hexagonal Co3FeY2 in P63/mmc, (10-12) slab / ML-r2SCAN / work function 2.96 eV
monoclinic WSc2MgTe6 in P21/m, (10-2) slab / ML-r2SCAN+rVV10 / work function 5.26 eV
tetragonal W4Nb in I4/m, (301) slab / ML-r2SCAN / work function 4.42 eV
trigonal Al3Mg in P3m1, (01-13) slab / ML-r2SCAN / work function 3.91 eV
rhombohedral Ho6SbO12 in R-3, (0001) slab / ML-r2SCAN / work function 6.33 eV
hexagonal diplatinum silicide, (10-10) slab / ML-r2SCAN / work function 5.15 eV
hexagonal Al2Cu3Y in P6/mmm, (10-13) slab / ML-r2SCAN / work function 3.91 eV
orthorhombic IrScSb in Pnma, (101) slab / ML-r2SCAN / work function 3.75 eV